Surrogate-model predictions for real and hypothetical materials

largely disordered BeIr electrode on amorphous Al2O3 | ML-r²SCAN (remark: a learned potential made the glass) | unrelaxed work of separation 2.69 J/m²
Re3Ru electrode on amorphous ZrO2, with 7 O/nm² at the interface | ML-r²SCAN (remark: a learned potential made the glass) | unrelaxed work of separation 2.42 J/m²
Tl3Ir electrode on amorphous Al2O3 | ML-r²SCAN (remark: a learned potential made the glass) | unrelaxed work of separation 0.31 J/m²
crystalline Pt3ZrN4 electrode on amorphous HfO2 | ML-r²SCAN (remark: a learned potential made the glass) | unrelaxed work of separation 2.02 J/m²
crystalline Zr3Sc electrode on amorphous Al2O3 | ML-r²SCAN (remark: a learned potential made the glass) | unrelaxed work of separation 4.22 J/m²
largely disordered Ni3Hf electrode on amorphous HfSiO4 | ML-r²SCAN (remark: a learned potential made the glass) | unrelaxed work of separation 2.62 J/m²
crystalline Ti3Pt electrode on amorphous Al2O3, with 2 O/nm² at the interface | ML-r²SCAN (remark: a learned potential made the glass) | unrelaxed work of separation 3.50 J/m²
V3Ag on amorphous SiO2 | ML-r²SCAN (remark: a learned potential made the glass) | unrelaxed work of separation 0.78 J/m²